Rough figures, taken from calculations and perturbed at random

Ar on interstitial sites, q = 0 in Al2O3 (θ-phase) was studied in approximate HSE06, where its migration barrier (along [0 1 0]) equals 0.43 eV.

S migration by the vacancy mechanism in Si in Fd-3m (diamond-cubic, on Si's site, paired with a vacancy of Si, charge 0) was studied in approximate HSE06 (remark: By r2SCAN's final energies the form with 2 unpaired electrons is 0.03 eV lower, but its own barrier failed a test; By HSE06's final energies the form with 2 unpaired electrons is 0.12 eV lower, but its own barrier failed a test), where its rate-limiting migration barrier (in all three dimensions) equals 2.46 eV.